Estimates for ideal, clean interfaces

Q: What does estimated r2SCAN+rVV10 give for Pm-3n V3Sb(110) on P4/mmm TiAl(101)?
A: The W_sep is 4.24 J/m2.

Task: estimate the estimated r2SCAN+rVV10 result for the bcc Mo (100)/tetragonal CdZnTe2 (001) [zincblende (100)] interface (remark: this method failed a lab check: work of separation).
Answer: W_sep 2.32 J/m2

Q: What does estimated r2SCAN+rVV10 give for P6/mmm TiB2(10-12) on R3c BaB2O4(11-20) (remark: this method failed a lab check: work of separation)?
A: The W_sep is 1.3 J/m2.

Q: What does estimated r2SCAN+rVV10 give for the rhombohedral RbLuSe2 (10-14)/cubic GeTe (110) interface?
A: The W_sep is 0.47 J/m2.

Task: estimate the estimated r2SCAN+rVV10 result for the cubic Sc3InN (100)/tetragonal MnIr (112) interface.
Answer: W_sep 3.27 J/m2

Task: estimate the estimated r2SCAN+rVV10 result for the hexagonal MgB2 (10-11)/cubic NbO (100) interface.
Answer: W_sep 3.45 J/m2

Task: estimate the estimated r2SCAN+rVV10 result for the cubic NiAl (110)/β-Mn-type Mo3Al2C (110) interface.
Answer: W_sep 3.41 J/m2

Q: What does estimated r2SCAN+rVV10 give for P21/m MoTe2(001) on Fm-3m Rb2PbCl6(111) (remark: this method failed a lab check: work of separation)?
A: The W_sep is 0.25 J/m2.

Q: What does estimated r2SCAN+rVV10 give for the cubic TmMg (110)/orthorhombic Sc2S3 (001) interface (remark: this method failed a lab check: work of separation)?
A: The W_sep is 1.88 J/m2.

Task: estimate the estimated r2SCAN+rVV10 result for the tetragonal Sr2Nb5O9 (001)/tetragonal NbAs (001) interface.
Answer: W_sep 2.47 J/m2

Q: What does estimated r2SCAN+rVV10 give for the orthorhombic Ni2Ge (001)/tetragonal NbP (101) interface?
A: The W_sep is 3.65 J/m2.

Task: estimate the estimated r2SCAN+rVV10 result for the cubic Mg3NF3 (100)/rock-salt KF (100) interface.
Answer: W_sep 0.75 J/m2

Q: What does estimated r2SCAN+rVV10 give for the orthorhombic VB (010)/β-Mo2N (100) interface?
A: The W_sep is 4.98 J/m2.

Q: What does estimated r2SCAN+rVV10 give for the tetragonal ZnSnP2 (100)/tetragonal Sr3Ti2O7 (001) interface?
A: The W_sep is 0.51 J/m2.

Task: estimate the estimated r2SCAN+rVV10 result for TiAl-terminated Ti3AlN (111) covered by Sb (0001) (remark: this method has passed no lab check, and failed one on pairs that react).
Answer: W_sep 1.74 J/m2

Q: What does estimated r2SCAN+rVV10 give for the fcc Rh (100)/tetragonal CsAuCl3 (001) interface (remark: this method failed a lab check: work of separation)?
A: The W_sep is 0.45 J/m2.

Task: estimate the estimated r2SCAN+rVV10 result for the cubic FeSi (110)/cubic antiperovskite K3AuO (110) interface.
Answer: W_sep 1.31 J/m2

Task: estimate the estimated r2SCAN+rVV10 result for the cubic LaRu2 (110)/orthorhombic perovskite SrRuO3 (100) interface.
Answer: W_sep 3.61 J/m2

Task: estimate the estimated r2SCAN+rVV10 result for Pm-3m SrHg(110) on I4/mcm Ta2B(001).
Answer: W_sep 2.16 J/m2

Q: What does estimated r2SCAN+rVV10 give for F-43m BP(110) on Pnma SrCaSi(100)?
A: The W_sep is 1.11 J/m2.

Q: What does estimated r2SCAN+rVV10 give for the α-BiNbO4 (010)/trigonal BaSb2O6 (10-11) interface?
A: The W_sep is 0.33 J/m2.

Task: estimate the estimated r2SCAN+rVV10 result for the cubic TiW (100) [bcc (100)]/cubic Li3Sb (100) interface (remark: this method failed a lab check: work of separation).
Answer: W_sep 1.56 J/m2

Task: estimate the estimated r2SCAN+rVV10 result for the hexagonal LaGa2 (10-12)/tetragonal SrTiN2 (001) interface (remark: this method failed a lab check: work of separation).
Answer: W_sep 1.01 J/m2

Task: estimate the estimated r2SCAN+rVV10 result for the orthorhombic AgCuS (110)/trigonal Sm2O2Se (01-11) interface.
Answer: W_sep 0.6 J/m2

Task: estimate the estimated r2SCAN+rVV10 result for the monoclinic NbSb2 (20-1)/hcp Os (0001) interface.
Answer: W_sep 2.9 J/m2

Q: What does estimated r2SCAN+rVV10 give for the orthorhombic Pt2Ge3 (001)/orthorhombic Ag2BaSnS4 (010) interface (remark: this method failed a lab check: work of separation)?
A: The W_sep is 0.96 J/m2.

Q: What does estimated r2SCAN+rVV10 give for Pnnm NiSb2(010) on P63mc AlN(10-10) (remark: this method failed a lab check: work of separation)?
A: The W_sep is 1.17 J/m2.

Q: What does estimated r2SCAN+rVV10 give for the hexagonal Hf3Al3C5 (0001)/rhombohedral RbErO2 (10-14) interface (remark: this method failed a lab check: work of separation)?
A: The W_sep is 1.44 J/m2.

Task: estimate the estimated r2SCAN+rVV10 result for the cubic CoGa (110)/orthorhombic TiSi (001) interface.
Answer: W_sep 2.79 J/m2

Q: What does estimated r2SCAN+rVV10 give for the orthorhombic ThS2 (100)/rock-salt KH (100) interface?
A: The W_sep is 0.29 J/m2.

Task: estimate the estimated r2SCAN+rVV10 result for I41md NbP(101) on P63/mmc Sc2O2S(0001) (remark: this method failed a lab check: work of separation).
Answer: W_sep 0.99 J/m2

Task: estimate the estimated r2SCAN+rVV10 result for the rhombohedral LiPb (10-11)/fcc Cu (100) interface.
Answer: W_sep 2.01 J/m2